A: LiRuBr4 has an ML-estimated fusion temperature of 777 kelvin.

EuTe4SnCd (Ama2) datasheet
ML-estimated melting point (typ.): 998 K

Cs3BeICl4 / ML-estimated melting point / 785 kelvins

# ML-estimated melting temperature T_m of Gd0.97Tb0.03S1.01O0.015 (Fm-3m): 2932 K